Surrogate-model predictions

When a cubic YAg(100)/monoclinic TaON(100) stack is calculated with surrogate r2SCAN+rVV10 (remark: this method failed a lab check: work of separation), the work of separation is 3.38 J m⁻².
When an orthorhombic Ru2Si(010)/SiC(110) (F-43m) stack is calculated with surrogate r2SCAN+rVV10 (remark: this method failed a lab check: work of separation), the work of separation is 3.8 J m⁻².
We ran surrogate r2SCAN+rVV10 on a tetragonal MoSi2(001)/cubic Na2O(111) stack (remark: this method failed a lab check: work of separation) and found that its work of separation is 0.72 J m⁻².
We ran surrogate r2SCAN+rVV10 on Zr(0001)/NbC(001) (rock salt structure) (remark: this method has passed no lab check, and failed one on pairs that react) and found that its work of separation is 3.5 J m⁻².